compound & symmetry & case & theory & remark & result \\
\hline
AlIr electrode on amorphous SiO$_2$ & - & - & ML-r2SCAN & a learned potential made the glass & ideal work of separation with unrelaxed surfaces 1.03 J m⁻² \\
Fe$_{0.87}$Mg$_{0.07}$B$_{0.06}$ metallic glass & - & - & ML-r2SCAN & a learned potential made the glass; the modulus is about 15% above a fully relaxed glass's & Young's modulus (Y) 132 GPa \\
orthorhombic TiBeGa intermetallic & Pnma, No. 62 & (100) surface & ML-r2SCAN & - & work function Φ 3.40 eV \\
KNa4Cl5 & C2/m & - & ML-r2SCAN & - & effective hole mass 3.6 m₀ \\
monoclinic GaK$_4$NaO$_{14}$V$_4$ & Cc, No. 9 & - & ML-r2SCAN+U & without LO-TO splitting & top zone-centre optical mode 987 cm⁻¹ \\
CaSc2ZrO6 & C2/m & - & ML-HSE06 & - & predicted band gap 5.55 eV \\
a-As$_{0.4}$Te$_{0.36}$Ge$_{0.24}$ & - & - & ML-r2SCAN+rVV10 & a learned potential made the glass & Young's modulus (Y) 25.8 GPa \\
Ca2Ta2O7 & P21 & - & ML-r2SCAN, without spin-orbit coupling, over all directions & - & electron effective mass 1.42 m₀ \\